These calculated values have been blurred a little, so none is exact.

The valence band offset of Rb$_{2}$S with respect to Be$_{2}$C that approximate r2SCAN+rVV10 with HSE06 band edges assigns to Rb$_{2}$S(111) grown on Be$_{2}$C(111) is about -2.54 eV.
Going by approximate r2SCAN+rVV10 with HSE06 band edges, the valence band offset of RbHgF$_{3}$ with respect to AgInTe$_{2}$ for Pm-3m RbHgF3(110) on I-42d AgInTe2(110) should be -1.77 eV.
In this work, the valence band offset of SiS$_{2}$ with respect to InGaN$_{2}$ for SiS$_{2}$(010) grown on InGaN$_{2}$(100) [wurtzite (11-20)] at the approximate r2SCAN+rVV10 with HSE06 band edges level is about -1.3 eV.
Approximate r2SCAN+rVV10 with HSE06 band edges valence band offset of ZnSiO$_{3}$ with respect to AlP for ZnSiO$_{3}$(110) grown on AlP(110): about -2.5 eV.
Here the valence band offset of WS$_{2}$ with respect to InN for WS$_{2}$(0001) grown on InN(11$\bar{2}$0) is given by approximate r2SCAN+rVV10 with HSE06 band edges as about -0.10 eV.
The value we adopt for the approximate r2SCAN+rVV10 with HSE06 band edges valence band offset of CdTe with respect to CuInS$_{2}$ of CdTe(110) grown on CuInS$_{2}$(110) is about 0.12 eV.
The approximate r2SCAN+rVV10 with HSE06 band edges valence band offset of Cu$_{2}$HgGeS$_{4}$ with respect to BaMg$_{2}$As$_{2}$ for Cu$_{2}$HgGeS$_{4}$(001) grown on BaMg$_{2}$As$_{2}$(0001) is about -0.1 eV.
With approximate r2SCAN+rVV10 with HSE06 band edges, the valence band offset of BaTe with respect to Bi$_{4}$Si$_{3}$O$_{12}$ for BaTe(100) grown on Bi$_{4}$Si$_{3}$O$_{12}$(100) is about 2.81 eV.
If you need the valence band offset of Si with respect to Sr$_{3}$BiN for Si(110) grown on Sr$_{3}$BiN(110), approximate r2SCAN+rVV10 with HSE06 band edges gives -0.4 eV.
